Sc3Si (Pnma) / ML-DFT (r2SCAN) (remark: without LO-TO splitting) / highest optical phonon frequency at Γ 321 cm⁻¹
monoclinic Mg3Sc4Bi2O12 (C2) / ML-DFT (r2SCAN) (remark: without LO-TO splitting) / highest optical phonon frequency at Γ 646 cm⁻¹
tetragonal SrWO4 (I41/a) / ML-hybrid DFT (HSE06) (remark: without LO-TO splitting) / highest optical phonon frequency at Γ 950 cm⁻¹
monoclinic CoGa2TeO6 (C2/c) / ML-r2SCAN+U (remark: without LO-TO splitting) / highest optical phonon frequency at Γ 766 cm⁻¹
monoclinic C4Ag10CdCl4F6N2 (C2/c) / ML-r2SCAN+rVV10 (remark: without LO-TO splitting) / highest optical phonon frequency at Γ 1881 cm⁻¹
SrSi8O16 (P-1) / ML-PBEsol+U (remark: without LO-TO splitting) / highest optical phonon frequency at Γ 1214 cm⁻¹
ZnAl2SnN4 (Pc) / ML-r2SCANh (remark: without LO-TO splitting) / highest optical phonon frequency at Γ 755 cm⁻¹
orthorhombic NaTa2Se4 (Imm2) / ML-r2SCAN+rVV10 (remark: without LO-TO splitting) / highest optical phonon frequency at Γ 277 cm⁻¹
orthorhombic SnFe2CuO6 (Fmmm) / ML-r2SCAN+U (remark: without LO-TO splitting) / highest optical phonon frequency at Γ 688 cm⁻¹
triclinic Mn4GaSn (P-1) / ML-DFT (r2SCAN) (remark: without LO-TO splitting) / highest optical phonon frequency at Γ 253 cm⁻¹
monoclinic LiBa3IrO6 (C2/c) / ML-r2SCANh (remark: without LO-TO splitting) / highest optical phonon frequency at Γ 664 cm⁻¹
Be5TeS4 (I-4) / ML-r2SCANh (remark: without LO-TO splitting) / highest optical phonon frequency at Γ 627 cm⁻¹
triclinic Gd2NBr3 (P-1) / ML-r2SCAN+rVV10 (remark: without LO-TO splitting) / highest optical phonon frequency at Γ 638 cm⁻¹
triclinic C9H14N2O2S (P-1) / ML-r2SCAN+rVV10 (remark: without LO-TO splitting) / highest optical phonon frequency at Γ 3215 cm⁻¹
triclinic Na10Ni2Pd3O10 (P1) / ML-r2SCAN0 (remark: without LO-TO splitting) / highest optical phonon frequency at Γ 648 cm⁻¹
tetragonal BaUON2 (P4/mmm) / ML-DFT (r2SCAN) (remark: without LO-TO splitting) / highest optical phonon frequency at Γ 670 cm⁻¹
trigonal Rb2YPuS4 (P321) / ML-DFT (r2SCAN) (remark: without LO-TO splitting) / highest optical phonon frequency at Γ 285 cm⁻¹
orthorhombic Mg2CdSb2 (Ibca) / ML-DFT (r2SCAN) (remark: without LO-TO splitting) / highest optical phonon frequency at Γ 250 cm⁻¹
Ba2Ta2Sn5O15 (Pca21) / ML-r2SCANh (remark: without LO-TO splitting) / highest optical phonon frequency at Γ 851 cm⁻¹
tetragonal Zr3TiCdSiO11 (I-42m) / ML-DFT (r2SCAN) (remark: without LO-TO splitting) / highest optical phonon frequency at Γ 874 cm⁻¹
rhombohedral SrGeTe2 (R-3m) / ML-r2SCAN+rVV10 (remark: without LO-TO splitting) / highest optical phonon frequency at Γ 156 cm⁻¹
rhombohedral Ba3AgNbO6 (R-3c) / ML-DFT (r2SCAN) (remark: without LO-TO splitting) / highest optical phonon frequency at Γ 684 cm⁻¹
rhombohedral Sr3MnCoO6 (R-3c) / ML-r2SCAN+U (remark: without LO-TO splitting) / highest optical phonon frequency at Γ 609 cm⁻¹
orthorhombic HgZn3Se4 (Amm2) / ML-DFT (r2SCAN) (remark: without LO-TO splitting) / highest optical phonon frequency at Γ 221 cm⁻¹
monoclinic LaAlSb2 (C2/c) / ML-hybrid DFT (HSE06) (remark: without LO-TO splitting) / highest optical phonon frequency at Γ 309 cm⁻¹
orthorhombic Ca5S4Se (Immm) / ML-r2SCAN+rVV10 (remark: without LO-TO splitting) / highest optical phonon frequency at Γ 296 cm⁻¹
hexagonal TlScSe2 (P63/mmc) / ML-DFT (r2SCAN) (remark: without LO-TO splitting) / highest optical phonon frequency at Γ 275 cm⁻¹
monoclinic Li2MnSiO4 (Pc) / ML-r2SCAN+U (remark: without LO-TO splitting) / highest optical phonon frequency at Γ 921 cm⁻¹
rhombohedral RaSr4O5 (R-3m) / ML-r2SCANh (remark: without LO-TO splitting) / highest optical phonon frequency at Γ 458 cm⁻¹
orthorhombic Sr5In2Au6 (Pbam) / ML-DFT (r2SCAN) (remark: without LO-TO splitting) / highest optical phonon frequency at Γ 154 cm⁻¹
Li2CdSiO4 (I-42m) / ML-DFT (r2SCAN) (remark: without LO-TO splitting) / highest optical phonon frequency at Γ 867 cm⁻¹
monoclinic ScSbSe3 (P21/m) / ML-r2SCAN+rVV10 (remark: without LO-TO splitting) / highest optical phonon frequency at Γ 271 cm⁻¹